To the reader: each result here is what a machine-learned model estimates the named functional would give, not a calculation or measurement. Some random noise has been added.

For the total vacancy-dopant binding energy for a vacancy whose nearest neighbours include one P and two C in silicon (remark: all defects neutral), the ML-predicted HSE06 value is 2.21 eV.
Density functional theory with ML-predicted r2SCAN puts the interfacial dopant segregation energy for an interface between Ti₂Ga₃ and Ge(111) containing substitutional Se (remark: an idealized interface) at -2.67 eV.
At the ML-predicted r2SCAN+rVV10 level, the relaxed adhesion energy (work per area to split the interface, minimized over which surface keeps the impurity) for Ta-terminated ε-TaN-structured TaN(0001) covered first with 2.6e14 F atoms per square centimetre and then with Ag(001) (remark: this method has passed no lab check, and failed one on pairs that react) is 2.42 J m-2.
Within ML-predicted HSE06, the association energy for neutral defects (energy released on pairing) for a Li_i-Hf_i pair in Ge comes to 0.8 eV.
The ML-predicted r2SCAN prediction for the interfacial dopant segregation energy of an extra Al atom between lattice sites at the SiGe(001) face beneath a layer of ScGa (remark: an idealized interface) is about -1.04 eV.
Within the ML-predicted r2SCAN+rVV10 approximation, the film-substrate work of separation (including relaxation, with the impurity remaining on the surface where it is more stable) for an overlayer of In(101) on Al-terminated Ta₂AlC(0001) with 13.3 atoms/nm² of B at the buried interface (remark: this method has passed no lab check, and failed one on pairs that react) takes the value 1.1 J m-2.
For an extra Mo atom on the monolayer directly beside the Co adatom in WSe₂ monolayer, ML-predicted HSE06 gives the association energy (energy released on pairing, with all species neutral) as about 1.95 eV.
Using ML-predicted r2SCAN, we find that the bulk-to-interface transfer energy (dopant energy at the best interface site minus that in the semiconductor) for a substitutional Sb atom at the junction of Ta₂C (relaxed from COD 8101059) and Si(001) (remark: an idealized interface) is about -1.1 eV.
Based on ML-predicted HSE06, the total binding energy for the Zn2MgV complex in silicon (remark: all defects neutral) is estimated at 5.7 eV.
Result for the Li(110)/AlN(11-20) junction incorporating 0.33 ML of Zr (remark: not checked against measurements), ML-predicted r2SCAN level, relaxed work of adhesion: 1.9 J m-2.
